Estimated by a model fitted to DFT

ML-estimated hybrid DFT (HSE06) run on monoclinic HfO2 (P2_1/c), Co–La complex (Co_i–La_Hf) (remark: shallow levels aren't counted) finished: transition level above valence band (+1/0) = 3 eV
surrogate hybrid DFT (HSE06) run on 4H-SiC, vacancy–Zn complex (V_C–Zn_C) finished: binding energy (positive if they attract) (Fermi level at mid-gap) = 3.06 eV
ML-hybrid DFT (HSE06) run on monoclinic ZrO2 (P2_1/c), Nb–In complex (Nb_Zr–In_Zr) finished: binding energy (positive if they attract) (In_Zr(-1) + Nb_Zr(+1) → In_Zr–Nb_Zr(0)) = 0.31 eV